formula	symmetry	case	method	remark	result
ZrFe2P12	Pbcn	Fe vacancy (VFe), in the growth that favours it most	ML-r²SCAN with HSE06 band edges	further charges may be stable	formation energy with Fermi level in mid gap 2.94 eV
Lu11Y5O24	C2	Lu vacancy (VLu), in the growth that favours it most	ML-r²SCAN with HSE06 band edges	further charges may be stable	formation energy with Fermi level in mid gap 2.49 eV
half-Heusler DyNiBi	-	Pb at the Bi position (PbBi), in the growth that favours it most	ML-r²SCAN with HSE06 band edges	further charges may be stable	formation energy with Fermi level in mid gap -0.24 eV
Cu2AlBS4	I-4	Mg on Al's site, in the growth that favours it most	ML-r²SCAN with HSE06 band edges	further charges may be stable	formation energy with Fermi level in mid gap -0.10 eV
AgCr2PaO8	I-4m2	Sr at the Ag position (SrAg), in the growth that favours it most	ML-r²SCAN with HSE06 band edges	further charges may be stable	formation energy with Fermi level in mid gap 0.35 eV
HgRh2Se4	Fd-3m	interstitial Rh, in the growth that favours it most	ML-r²SCAN with HSE06 band edges	further charges may be stable	formation energy with Fermi level in mid gap 1.97 eV
Bi2Se3	Pnma	F at the Se position (FSe), in the growth that favours it most	ML-r²SCAN+rVV10 with HSE06 band edges	further charges may be stable	formation energy with Fermi level in mid gap 0.26 eV
MgTa2O6	P-31m	interstitial K	an ML model of the study of a defect (r²SCAN, against HSE06's band edges, with one trapped carrier's self-interaction removed)	further charges may be stable	defect's formation energy in mid-gap, under the growth that favours it 2.31 eV
CuGaOS	P2_1/c	Ca interstitial (Ca_i)	an ML model of the study of a defect (r²SCAN, against HSE06's band edges)	further charges may be stable	defect's formation energy in mid-gap, under the growth that favours it 3.68 eV
Na6Ho(BO3)3	P21/c	Ho on Na's site, in the growth that favours it most	ML-r²SCAN with HSE06 band edges	further charges may be stable	formation energy with Fermi level in mid gap -0.04 eV
BaSr2As2	P-3m1	Te at the As position (TeAs), in the growth that favours it most	ML-r²SCAN+rVV10 with HSE06 band edges	further charges may be stable	formation energy with Fermi level in mid gap 0.16 eV
LuTa4Al3O16	C222	Er at the Lu position (ErLu), in the growth that favours it most	ML-r²SCAN with HSE06 band edges	further charges may be stable	formation energy with Fermi level in mid gap 0.01 eV